LiZnGaS3 (space group Cc) was studied in ML-r2SCAN, where its predicted band gap equals 3.22 eV.
Within ML-r2SCAN+rVV10 with HSE06 band edges, NaBr(100) grown on K2S3(010) is found to have a valence offset (film less substrate) of -2.14 eV.
OPd2Zn5 (space group Immm) was studied in ML-r2SCAN, where its shear modulus equals 33.0 GPa.
the Al(110)–1L GaS interface was studied in ML-r2SCAN+rVV10, where its unrelaxed work of separation equals 0.32 J/m².
Bi2InSe (space group P63/mmc) was studied in ML-r2SCAN+rVV10, where its shear modulus equals 12.5 GPa.
LiAlSnS4 (space group I-4) was studied in ML-HSEsol, where its predicted band gap equals 3.54 eV.
Within ML-G0W0 with spin-orbit coupling, BiSc(BO3)2 (space group R-3) is found to have a predicted band gap of 5.52 eV.
Within ML-r2SCAN, Sc2Zn6Ge3 (space group P-62m) is found to have a resistivity at 300 K of 55 μΩ cm.
Sr2CdP2 (space group I-4c2) (temperature: 300) was studied in ML-r2SCAN, where its mean lattice thermal conductivity with one isotope of each element at 300 K by the Boltzmann equation in r2SCAN equals 1.93 W/(m K).
Within ML-r2SCAN, Cu and Mg on each other's sites in LaCuMg (space group P63/mmc) (charge: 0) is found to have an energy to exchange two nearby atoms of 0.41 eV.
Within ML-r2SCAN+rVV10, non-crystalline SiAsSbTe (atomic ratio Si:As:Sb:Te = 20:42:14:24) (remark: a learned potential made the glass) is found to have a Young's modulus of 28.4 GPa.
A neutral O vacancy in SnO (space group Pbcm) (O-rich) was studied in ML-r2SCAN+rVV10, where its formation energy equals 4.31 eV.
Within ML-HSE06+SOC, the GaSb0.3125As0.6875/ZnS0.0625Se0.375Te0.5625 interface on a (110) GaAs substrate (remark: this method failed a lab check) is found to have a hole barrier from the first layer into the second of 0.64 eV.
Within ML-r2SCAN+rVV10, Sn3As2Te6 (space group P-62c) is found to have a bulk modulus of 36.2 GPa.
CsH3S2O7·H2O (space group P-1) was studied in ML-r2SCAN, where its hole mass equals 22.1 m_e.
Within ML-r2SCAN+rVV10, ZrGe(110) deposited on InN(11-20) (remark: this method failed a lab check) is found to have a work of separation of 2.19 J/m².